ML estimates for possibly hypothetical materials (not simulated directly)

When Y3LiSiSe7 in P-1 is calculated with ML-DFT-r2SCAN, the hole mass (along c) is 2.22 m_e.
We ran ML-DFT-r2SCAN on Ag1 Lu3 Si1 Te7 in #173 and found that its hole mass (along c) is 1.18 m_e.
We ran ML-r2SCAN+rVV10 on Ag1 Lu1 S2 in #194 and found that its hole mass (along c) is 0.67 m_e.
When F10 O1 Ru2 Tl4 in #4 is calculated with ML-r2SCAN+rVV10, the hole mass (along c) is 11.6 m_e.
When RhLi2TaS4 in P-42m is calculated with ML-DFT-r2SCAN, the hole mass (along c) is 4.0 m_e.
We ran ML-r2SCAN+U on La4 Ni1 O8 in #65 and found that its hole mass (along c) is 2.88 m_e.
When Cd1 Mg2 O24 Sr3 W6 in #13 is calculated with ML-DFT-r2SCAN, the hole mass (along c) is 6.3 m_e.
When carbon bisulfide in #5 is calculated with ML-r2SCAN+rVV10, the hole mass (along c) is 1.68 m_e.
When ordered KAg2Sb3Se2.5S4.5 in #10 is calculated with ML-r2SCAN+rVV10, the hole mass (along c) is 0.94 m_e.
When Ag1 Br2 Fr1 in #63 is calculated with ML-r2SCAN+rVV10, the hole mass (along c) is 1.01 m_e.
We ran ML-r2SCAN+U on NiPdTeO6 in P42nm and found that its hole mass (along c) is 10.1 m_e.
When As1 Br1 Mg2 O4 in #33 is calculated with ML-DFT-r2SCAN, the hole mass (along c) is 8.8 m_e.
When La1 Nd1 Se3 in #62 is calculated with ML-r2SCAN+rVV10, the hole mass (along c) is 0.89 m_e.
We ran ML-r2SCAN+U on Co1 Cr1 Mn1 O4 in #76 and found that its hole mass (along c) is 6.2 m_e.
When C16H16CuN2O10 in P-1 is calculated with ML-r2SCAN+rVV10, the hole mass (along c) is 7.8 m_e.
We ran ML-r2SCAN+rVV10 on potassium hexachlorotantalate(V) in #148 and found that its hole mass (along c) is 3.6 m_e.